These calculated values have been blurred a little, so none is exact.

Note on the 4H-SiC (000-1)–LaRh2 interface (remark: this method failed its lab check): electron injection barrier with approximate r2SCAN with HSE06 band edges is about 1.78 eV.
The approximate r2SCAN number for the migration barrier within the (0 0 1) plane of Zn diffusing interstitially in bulk 2H-MoS2 (q=+2) is 0.66 eV.
This section concerns a Ta-for-Hf substitution complexed with an Al-for-Hf substitution in HfO4Zr (Pc, ordered alloy phase), whose acceptor level (-1/0) above E_v in approximate PBE0 is 5.60 eV.
Applied to a Ta-for-Hf substitution complexed with a S-for-O substitution in baddeleyite-type HfO2 (remark: the host may rearrange around S_O–Ta_Hf(+7); S_O–Ta_Hf(+7) may not be converged; a level of S_O–Ta_Hf may be missing), approximate HSE06 gives the metastable transition level (+6/+7) below E_c as 3.6 eV.
The entry for Si-vacancy-assisted migration of Si-site Sb in 3C-CSi (q=0, unpaired electrons: 1) records the approximate HSE06 E_m (3D) as 5.0 eV.
Approximate HSE06 (VASP, unrelaxed, k points: 4, spin orbit: False) | In substituting for Si in plane 5 (site 3, 4 Si neighbors) at the a-Ti0.50Si0.50/Si interface, sample 8 | E_seg relative to the bulk | -0.7 eV
The short answer is that the approximate r2SCAN+rVV10 unrelaxed work of separation W_sep for monolayer PdS2 on MoSi2(110) (remark: the sheet didn't stay whole) is about 1.39 J/m^2.
Entry for a substitutional Si impurity (Ga or In site) at the In0.5Ga0.5P/GaAs(001) interface (0.78×10¹⁴/cm²): approximate r2SCAN E(solute at interface) − E(solute in bulk In0.5Ga0.5P) = about 0.05 eV.
Here the Gibbs energy of GB segregation for P in Co at 400 K is given by approximate r2SCAN as -1.32 eV.
